Surrogate-model predictions

surrogate HSE06 gives Br on the O site paired with W in place of one Hf atom in polar orthorhombic HfO2 (remark: shallow levels aren't counted) a ε(+1/0) referenced to the valence band edge of 4.45 eV.